Estimates, from a fitted model

ML-estimated band gap energy [eV]:
NaCaCrP4O13, 3.43
Ag2Cd0.9Mg0.1SiS4, 2.76
cadmium magnesium oxide (Cd0.06Mg0.94O), 6.47
Cu2.76Sn0.24NO0.396, 1.34
Cs2ZrCl4F2 (#225), 5.39
BaNb2V2S11 (R-3m), 0.64
Na2HGe3N3O3 (#62), 4.07
Na0.06Cs0.94GeB3O7, 5.68